According to ML-DFT-r2SCAN, MoRh4Ti5 (P4/mmm) has a colour CIELAB (L*) of 76.

According to ML-DFT-r2SCAN, Ga4ScW5 (P4/mmm) has a colour CIELAB (L*) of 78.

According to ML-DFT-r2SCAN, Co4Ga9Hf2La4Mg10 (R3m) has a colour CIELAB (L*) of 80.

According to ML-DFT-r2SCAN, InMn2V (P4/mmm) has a colour CIELAB (L*) of 76.

According to ML-DFT-r2SCAN, Pd3Si (P6322) has a colour CIELAB (L*) of 79.

At the ML-DFT-r2SCAN level, Al33Ba14Ni7Si22Zn (Cmmm) shows a colour CIELAB (L*) of 75.

At the ML-DFT-r2SCAN level, CuAgRhAl (P4mm) shows a colour CIELAB (L*) of 82.

According to ML-DFT-r2SCAN, Ba3Ga3Si (Imm2) has a colour CIELAB (L*) of 72.